Estimated by a model fitted to DFT

{"compound": "cubic VIr3(110)/trigonal NiTe2(0001) interface", "method": "estimated r2SCAN+rVV10", "W_sep [J m⁻²]": 2.57}
{"compound": "zircon-structured YPO4(100) with an Al(111) overlayer", "method": "estimated r2SCAN+rVV10", "remark": "this method failed a lab check: a work of adhesion's change between two substrates", "W_sep [J m⁻²]": 0.6}
{"compound": "P4/mbm Mo3B2(100) on I41/amd YPO4(110)", "method": "estimated r2SCAN+rVV10", "remark": "this method failed a lab check: work of separation", "W_sep [J m⁻²]": 1.22}
{"compound": "cubic RuAl(110)/rhombohedral KYS2(0001) interface", "method": "estimated r2SCAN+rVV10", "remark": "this method failed a lab check: work of separation", "W_sep [J m⁻²]": 0.36}
{"compound": "tetragonal TlInSe2(100)/rhombohedral TlErS2(0001) interface", "method": "estimated r2SCAN+rVV10", "W_sep [J m⁻²]": 0.2}
{"compound": "tetragonal MnPt(110)/tetragonal CoSn2(110) interface", "method": "estimated r2SCAN+rVV10", "W_sep [J m⁻²]": 2.59}
{"compound": "cubic Pb(111)/orthorhombic BaPbO3(110) interface", "method": "estimated r2SCAN+rVV10", "remark": "this method failed a lab check: work of separation", "W_sep [J m⁻²]": 1.55}
{"compound": "tetragonal TiGa3(001)/cubic PdAs2(100) interface", "method": "estimated r2SCAN+rVV10", "W_sep [J m⁻²]": 2.45}
{"compound": "hexagonal LaGa2(0001)/hexagonal AlB2(0001) interface", "method": "estimated r2SCAN+rVV10", "W_sep [J m⁻²]": 3.09}
{"compound": "cubic LaPb3(100)/tetragonal CaCrO4(110) interface", "method": "estimated r2SCAN+rVV10", "remark": "this method failed a lab check: work of separation", "W_sep [J m⁻²]": 1.19}
{"compound": "cubic Th(100)/tetragonal Ba2HfS4(001) interface", "method": "estimated r2SCAN+rVV10", "remark": "this method failed a lab check: work of separation", "W_sep [J m⁻²]": 1.05}
{"compound": "Pm-3m TmAu(110) on R-3m CsICl2(11-20)", "method": "estimated r2SCAN+rVV10", "remark": "this method failed a lab check: work of separation", "W_sep [J m⁻²]": 1.77}
{"compound": "Pm-3m RuAl(100) on R-3m NaInS2(10-11)", "method": "estimated r2SCAN+rVV10", "remark": "this method failed a lab check: work of separation", "W_sep [J m⁻²]": 2.46}
{"compound": "tetragonal Hf2Si(001)/tetragonal AgAlTe2(101) interface", "method": "estimated r2SCAN+rVV10", "remark": "this method failed a lab check: work of separation", "W_sep [J m⁻²]": 2.29}
{"compound": "Fm-3m Rh(110) on I4/mmm La2BiO2(101)", "method": "estimated r2SCAN+rVV10", "W_sep [J m⁻²]": 2.6}
{"compound": "orthorhombic PtGe(011)/hexagonal WC(10-10) interface", "method": "estimated r2SCAN+rVV10", "W_sep [J m⁻²]": 2.33}
{"compound": "cubic Ti2C(100)/cubic NbN(100) interface", "method": "estimated r2SCAN+rVV10", "W_sep [J m⁻²]": 4.62}
{"compound": "rhombohedral CdCl2(0001)/rhombohedral RbSmO2(10-11) interface", "method": "estimated r2SCAN+rVV10", "W_sep [J m⁻²]": 0.27}
{"compound": "orthorhombic ScGe2(010)/tetragonal Hf5Te4(110) interface", "method": "estimated r2SCAN+rVV10", "W_sep [J m⁻²]": 1.61}
{"compound": "Pm-3m NdB6(111) on Pnnm OsP2(010)", "method": "estimated r2SCAN+rVV10", "remark": "this method failed a lab check: work of separation", "W_sep [J m⁻²]": 2.04}
{"compound": "cubic TmIn3(100)/hexagonal Ru7B3(10-10) interface", "method": "estimated r2SCAN+rVV10", "W_sep [J m⁻²]": 3.58}
{"compound": "I-42d AgGaTe2(101) on R-3m CuRhO2(10-14)", "method": "estimated r2SCAN+rVV10", "W_sep [J m⁻²]": 1.16}
{"compound": "Fm-3m TaN(100) on Immm Na2PtO2(011)", "method": "estimated r2SCAN+rVV10", "remark": "this method failed a lab check: work of separation", "W_sep [J m⁻²]": 0.92}
{"compound": "hexagonal Ti(0001)/tetragonal NiSi3P4(102) interface", "method": "estimated r2SCAN+rVV10", "remark": "this method failed a lab check: work of separation", "W_sep [J m⁻²]": 3.7}